A fitted model's guesses for known or invented materials (not simulated directly).

| formula | functional | remark | Young's modulus [GPa] |
|---|---|---|---|
| amorphous (SiO2)0.718(B2O3)0.244(P2O5)0.038 | ML-r²SCAN+rVV10 | a learned potential made the glass | 44.9 |
| amorphous Ni57Co25Zr11B7 | ML-r2SCAN | a learned potential made the glass; the modulus is about 15% above a fully relaxed glass's | 129 |
| a-CH (atomic ratio C:H = 73:27, density 2.359 g/cm³) | ML-r²SCAN+rVV10 | a learned potential made the glass | 317 |
| a-Se0.47Ge0.22Te0.21P0.1 | ML-r²SCAN+rVV10 | a learned potential made the glass | 16.9 |
| Fe0.61B0.21Al0.13Sr0.05 metallic glass | ML-r2SCAN | a learned potential made the glass; the modulus is about 15% above a fully relaxed glass's | 132 |
| amorphous Bi63Nb37 oxide | ML-r²SCAN+rVV10 | a learned potential made the glass | 55 |
| a-Te0.55S0.29Si0.16 | ML-r²SCAN+rVV10 | a learned potential made the glass | 16.5 |
| a-S0.53Te0.28Al0.19 | ML-r²SCAN+rVV10 | a learned potential made the glass | 24.0 |
| amorphous C35Si19Zr26N20 at 3.048 g/cm³ | ML-r²SCAN+rVV10 | a learned potential made the glass | 267 |
| Co0.62Ta0.2La0.18 metallic glass | ML-r2SCAN | a learned potential made the glass; the modulus is about 15% above a fully relaxed glass's | 80 |
| a-H0.62C0.21Si0.12O0.05 (density 2.254 g/cm³) | ML-r²SCAN+rVV10 | a learned potential made the glass | 123 |
| a-TiHfZrSiOx (Ti:Hf:Zr:Si = 65:23:11:1) | ML-r²SCAN+rVV10 | a learned potential made the glass | 131 |
| amorphous silicon lanthanum oxynitride (Si0.58La0.42O1.392N0.265) | ML-r²SCAN+rVV10 | a learned potential made the glass | 86 |
| a-B0.83H0.07Al0.05O0.05 (density 2.555 g/cm³) | ML-r²SCAN+rVV10 | a learned potential made the glass | 363 |
| amorphous lanthanum yttrium aluminum oxynitride (La0.54Y0.24Al0.22O0.863N0.425) | ML-r²SCAN+rVV10 | a learned potential made the glass | 86 |
| amorphous Hf69Sn27B4 oxide | ML-r²SCAN+rVV10 | a learned potential made the glass | 140 |
| amorphous Ti44Sn40Si9Lu7 oxide | ML-r²SCAN+rVV10 | a learned potential made the glass | 117 |
| a-TeHfOx (Te:Hf = 55:45) | ML-r²SCAN+rVV10 | a learned potential made the glass | 67 |
| a-Al0.57Hf0.38Y0.05O1.69 | ML-r²SCAN+rVV10 | a learned potential made the glass | 152 |
| amorphous Si89Co11 oxide | ML-r²SCAN+rVV10 | a learned potential made the glass | 67 |
| a-Te0.4Sb0.37As0.23 | ML-r²SCAN+rVV10 | a learned potential made the glass | 23.7 |
| amorphous Si52Zn40N8 oxide | ML-r²SCAN+rVV10 | a learned potential made the glass | 70 |
| a-Al0.76La0.21Si0.03Ox | ML-r²SCAN+rVV10 | a learned potential made the glass | 117 |
| a-Zn0.39In0.36Hf0.15Sn0.1O1.43 | ML-r²SCAN+rVV10 | a learned potential made the glass | 111 |
| amorphous titanium hafnium oxynitride (Ti0.51Hf0.49O0.918N0.721) | ML-r²SCAN+rVV10 | a learned potential made the glass | 160 |
| amorphous Mo66La28Bi6 oxide | ML-r²SCAN+rVV10 | a learned potential made the glass | 48.2 |
| amorphous Zr62La30Nb8 oxide | ML-r²SCAN+rVV10 | a learned potential made the glass | 112 |
| amorphous Zn68Ga24W8 oxide | ML-r²SCAN+rVV10 | a learned potential made the glass | 87 |
| amorphous hafnium strontium oxynitride (Hf0.68Sr0.32O0.672N0.672) | ML-r²SCAN+rVV10 | a learned potential made the glass | 105 |
| amorphous silicon-carbon (89 at.% Si and 11 at.% C, density 2.644 g/cm³) | ML-r²SCAN+rVV10 | a learned potential made the glass | 145 |
| a-La0.69Zr0.24Hf0.07O1.66 | ML-r²SCAN+rVV10 | a learned potential made the glass | 93 |
| amorphous gallium indium zinc oxide (In/(Ga+In+Zn) = 0.12, Zn/(Ga+In+Zn) = 0.1) | ML-r²SCAN+rVV10 | a learned potential made the glass | 113 |